Q: What does ML-r²SCAN give for orthorhombic Pd6Sb5 (space group Immm)?
A: The imaginary part of the interband dielectric function at 2 eV is 15.1.

Q: What does ML-r2SCAN+rVV10 give for Cs3Sc9TiTe8Se8 (space group P-3)?
A: The imaginary part of the interband dielectric function at 2 eV is 2.57.

Task: estimate the ML-r²SCAN result for cubic Sn2PdRuSr (space group Fm-3m).
Answer: imaginary part of the interband dielectric function at 2 eV 13.6

Task: estimate the ML-r²SCAN result for cubic RhRuSc2 (space group Fm-3m).
Answer: imaginary part of the interband dielectric function at 2 eV 10.3

Q: What does ML-r²SCAN give for monoclinic In9GaSi8Ni15 (space group C2/c)?
A: The imaginary part of the interband dielectric function at 2 eV is 20.0.

Q: What does ML-r²SCAN give for orthorhombic BiZn2 (space group Cmcm)?
A: The imaginary part of the interband dielectric function at 2 eV is 29.5.

Q: What does ML-r²SCAN give for monoclinic Rh3Sr2Si2 (space group C2/m)?
A: The imaginary part of the interband dielectric function at 2 eV is 13.0.

Task: estimate the ML-r²SCAN result for LaZn4Al (space group C2/m).
Answer: imaginary part of the interband dielectric function at 2 eV 28.1

Task: estimate the ML-r²SCAN result for tetragonal Sn4Cu3MgBa2 (space group P-4m2).
Answer: imaginary part of the interband dielectric function at 2 eV 9.8

Q: What does ML-r²SCAN give for orthorhombic Sn4Pt4Sr3 (space group Immm)?
A: The imaginary part of the interband dielectric function at 2 eV is 11.2.

Q: What does ML-r²SCAN give for orthorhombic ReTa3Hf4Na8O24 (space group Pmma)?
A: The imaginary part of the interband dielectric function at 2 eV is 0.430.

Q: What does ML-r²SCAN give for cubic ZnRuNi2 (space group Fm-3m)?
A: The imaginary part of the interband dielectric function at 2 eV is 30.3.

Task: estimate the ML-r²SCAN result for orthorhombic Pd3B2 (space group Pmn2_1).
Answer: imaginary part of the interband dielectric function at 2 eV 15.6

Q: What does ML-r²SCAN give for orthorhombic Y3Si4 (space group Immm)?
A: The imaginary part of the interband dielectric function at 2 eV is 17.5.

Task: estimate the ML-r²SCAN result for Pr3Ni (space group Pnma).
Answer: imaginary part of the interband dielectric function at 2 eV 22.7

Task: estimate the ML-r²SCAN result for tetragonal ZnPd9La2 (space group P4/mmm).
Answer: imaginary part of the interband dielectric function at 2 eV 18.3